Machine-learning estimates, not calculations

Task: estimate the estimated HSE06 result for substitutional Ca on the Cd site paired with an extra H atom between lattice sites at nearest-neighbour distance in zinc-blende CdTe (remark: shallow levels aren't counted).
Answer: transition level above valence band (+1/-1) 1.38 eV

Q: What does ML-estimated HSE06 give for the K_Zr-La_Zr complex in HfZrO4 in Pc (an ordered alloy) (remark: shallow levels aren't counted)?
A: The (-2/-4) level measured from the valence band maximum is 1.92 eV.

Task: estimate the estimated HSE06 result for B on Hf's site next to Ta on Hf's site in monoclinic HfO2 in P21/c (remark: shallow levels aren't counted).
Answer: 0/-1 thermodynamic level (from VBM) 4.78 eV

Task: estimate the ML-predicted HSE06 result for a single P atom replacing Si immediately neighbouring an empty Si lattice site in 4H-SiC (remark: shallow levels aren't counted).
Answer: ε(-2/-3) referenced to the valence band edge 2.79 eV

Task: estimate the surrogate HSE06 result for a nearest-neighbor pair of N on the O site and Ga replacing a Ti atom in rutile TiO2 (remark: shallow levels aren't counted).
Answer: +3/-2 thermodynamic level (from VBM) 1.7 eV

Task: estimate the ML-HSE06 result for interstitial H directly beside Mn substituting for Si in SiGe, ordered as zinc blende (the real alloy is random) (remark: shallow levels aren't counted).
Answer: location of ε(0/-1) above the valence band edge 0.92 eV

Task: estimate the ML-HSE06 result for a complex of In substituting for Si and a single Mn interstitial at nearest-neighbour separation in diamond cubic Si (remark: shallow levels aren't counted).
Answer: thermodynamic +1/0 level above the valence band 0.84 eV

Task: estimate the ML-HSE06 result for the Be interstitial directly beside Ti substituting for B in zinc-blende BAs (remark: shallow levels aren't counted).
Answer: +1/0 charge-state transition energy above the VBM 1.05 eV

Q: What does ML-estimated HSE06 give for Y on the Al site beside In substituting for Al in wurtzite AlN in P63mc (remark: shallow levels aren't counted)?
A: The +1/0 charge-state transition energy above the VBM is 0.13 eV.

Task: estimate the surrogate HSE06 result for the Be_Mo-Cl_S pair in bulk 2H-MoS2 (remark: shallow levels aren't counted).
Answer: thermodynamic charge transition level (-1/-2) from the valence band 0.87 eV

Q: What does surrogate HSE06 give for the H interstitial and a single C interstitial on neighbouring sites in beta-Ga2O3 in C2/m (remark: shallow levels aren't counted)?
A: The E(+1/-1) − E_VBM is 4.17 eV.

Q: What does ML-HSE06 give for Na on the In site next to a missing Zn atom in InGaZnO4 in P2/m (an ordered alloy) (remark: shallow levels aren't counted)?
A: The thermodynamic charge transition level (-3/-4) from the valence band is 2.08 eV.

Task: estimate the ML-predicted HSE06 result for Sc on Sn's site next to interstitial H in rutile SnO2 (remark: shallow levels aren't counted).
Answer: +1/0 ionization level above the VBM 0.45 eV

Q: What does estimated HSE06 give for W on the In sublattice next to an extra Cl atom between lattice sites in cubic In2O3 (remark: shallow levels aren't counted)?
A: The E(+4/+3) − E_VBM is 2.12 eV.

Task: estimate the ML-estimated HSE06 result for beryllium replacing an aluminum atom next to zirconium substituting for aluminum in alpha-Al2O3 (remark: shallow levels aren't counted).
Answer: 0/-1 thermodynamic level (from VBM) 6.58 eV

Task: estimate the ML-predicted HSE06 result for a nearest-neighbor pair of interstitial hydrogen and substitutional sulfur on the oxygen sublattice in baddeleyite (ZrO2) (remark: shallow levels aren't counted).
Answer: ε(+5/+3) referenced to the valence band edge 1.24 eV

Task: estimate the ML-HSE06 result for a Be_Y substitution next to a manganese atom at an interstitial site in cubic Y2O3 (remark: shallow levels aren't counted).
Answer: -2/-3 charge-state transition energy above the VBM 5.64 eV

Q: What does ML-HSE06 give for the nearest-neighbour pair of a single Cl interstitial and a vacancy on the Be sublattice in wurtzite BeO in P63mc (remark: shallow levels aren't counted)?
A: The transition level above valence band (+2/+1) is 0.31 eV.

Q: What does ML-predicted HSE06 give for the C_Zn-Mg_Zn pair in wurtzite ZnO (remark: shallow levels aren't counted)?
A: The ε(+2/0) above the valence band maximum is 2.24 eV.

Task: estimate the estimated HSE06 result for a nearest-neighbor pair of substitutional Zr on the Mg sublattice and Ag on the Mg site in MgO in Fm-3m (remark: shallow levels aren't counted).
Answer: transition level above valence band (0/-1) 5.93 eV

Q: What does ML-estimated HSE06 give for Fe on In's site next to interstitial F in zinc-blende InP in F-43m (remark: shallow levels aren't counted)?
A: The ε(-1/-2) above the valence band maximum is 1.11 eV.

Task: estimate the ML-HSE06 result for the nearest-neighbour pair of one N atom in an interstitial position and the C_O substitutional defect in α-quartz SiO2 (remark: shallow levels aren't counted).
Answer: thermodynamic charge transition level (+1/0) from the valence band 3.53 eV

Task: estimate the surrogate HSE06 result for the Nb_Ga substitutional defect adjacent to Zn occupying one Ga site in wurtzite GaN (remark: shallow levels aren't counted).
Answer: transition level above valence band (+1/0) 2.55 eV

Task: estimate the ML-predicted HSE06 result for tellurium in place of one arsenic atom next to a Cl_i interstitial in zinc-blende GaAs (remark: shallow levels aren't counted).
Answer: ε(+2/0) − E_V 0.35 eV

Q: What does ML-HSE06 give for C on La's site next to Mn on La's site in hexagonal La2O3 in P-3m1 (remark: shallow levels aren't counted)?
A: The E(0/-1) − E_VBM is 3.68 eV.

Q: What does estimated HSE06 give for a complex of Te at a Ge site and a Ge vacancy in germanium (remark: shallow levels aren't counted)?
A: The ε(-1/-2) − E_V is 0.43 eV.

Task: estimate the ML-estimated HSE06 result for the nearest-neighbour pair of Sb substituting for B and an interstitial H atom in cubic BN (remark: shallow levels aren't counted).
Answer: E(+3/+1) − E_VBM 1.76 eV

Q: What does ML-HSE06 give for Ag on Si's site next to Ti on Si's site in hafnon (HfSiO4) (remark: shallow levels aren't counted)?
A: The +2/+1 charge-state transition energy above the VBM is 0.06 eV.

Q: What does ML-predicted HSE06 give for substitutional Ga on the O site in the first coordination shell of a single O vacancy in fluorite CeO2 (remark: shallow levels aren't counted)?
A: The +1/-1 ionization level above the VBM is 3.1 eV.

Q: What does ML-HSE06 give for substitutional Sc on the Ga site immediately neighbouring Cl at an interstitial site in zinc-blende GaP in F-43m (remark: shallow levels aren't counted)?
A: The transition level above valence band (0/-1) is 1.13 eV.

Q: What does ML-HSE06 give for substitutional Ag on the Ge sublattice next to substitutional Be on the Ge sublattice in alpha-quartz GeO2 in P3121 (remark: shallow levels aren't counted)?
A: The transition level for -2/-3 relative to the VBM is 3.78 eV.

Task: estimate the ML-estimated HSE06 result for one W atom in place of a host Ga atom adjacent to a single N atom replacing As in CuAu-I ordered InGaAs2 in P-4m2 (an ordered alloy) (remark: shallow levels aren't counted).
Answer: transition level above valence band (+2/+1) 0 eV